Estimates for ideal, clean interfaces

formula	theory	remark	W_sep [J m-2]
KO(010)/Na₃OCl(110)	estimated r2SCAN+rVV10	-	0.85
Cmcm LaRh(010) on P4/mmm TiAlN2(001) [rock salt (100)]	estimated r2SCAN+rVV10	-	2.12
Na(100)/δ-NbN(100)	estimated r2SCAN+rVV10	-	0.64
interface between Bi(0001) and TiAl-terminated Ti₃AlC(001) (antiperovskite structure)	estimated r2SCAN+rVV10	this method has passed no lab check, and failed one on pairs that react	1.19
Ba₂PbO₄(001)/ZnSb₂O₆(100)	estimated r2SCAN+rVV10	-	0.65
Fm-3m ZrO2(111) on R-3m KPrO2(0001)	estimated r2SCAN+rVV10	-	0.49
Ru(10-10)/ThO₂(111)	estimated r2SCAN+rVV10	this method failed a lab check: work of separation	1.57
Cmce CoGe2(110) on P4/nmm LaOBr(001)	estimated r2SCAN+rVV10	this method failed a lab check: work of separation	0.38
CuPN₂(101)/AlSb(100)	estimated r2SCAN+rVV10	-	2.34
Pbcn W2C(010) on Fm-3m Ni(110)	estimated r2SCAN+rVV10	-	4.53
Fm-3m Cu(111) on Pnma TiSi(110)	estimated r2SCAN+rVV10	-	2.68
SrGa₄(103)/hexagonal C(0001)	estimated r2SCAN+rVV10	-	0.29
R-3c FeBO3(10-11) on I4/mmm Na2HgO2(001)	estimated r2SCAN+rVV10	-	0.88
rhombohedral Al₂O₃(01-12)/rhombohedral Ga₂O₃(10-11)	estimated r2SCAN+rVV10	-	2.18
P213 PtAl(100) on P4/mbm Ta3B2(100)	estimated r2SCAN+rVV10	-	3.66
β-W(100)/V₃Sn(100)	estimated r2SCAN+rVV10	-	6.01
Pm-3m VIr3(110) on Pm-3m LaZn(100)	estimated r2SCAN+rVV10	-	4.39
Fm-3m ZrB12(110) on Pm-3n Cr3Si(110)	estimated r2SCAN+rVV10	-	6.01
Fm-3m Ag(111) on R-3 ScCl3(0001)	estimated r2SCAN+rVV10	this method failed a lab check: work of separation	0.33
Fm-3m NaF(100) on R-3m Ca2AsI(0001)	estimated r2SCAN+rVV10	-	0.14
Pm-3m YAg(110) on P63/mmc Cd(10-11)	estimated r2SCAN+rVV10	-	2.03
V₅Si₃(100)/CaO(100)	estimated r2SCAN+rVV10	this method failed a lab check: work of separation	2.53
Fm-3m Pt(110) on P-6m2 NbN(10-11)	estimated r2SCAN+rVV10	-	4.82
MoP(0001)/BaS₃(001)	estimated r2SCAN+rVV10	this method failed a lab check: work of separation	3.84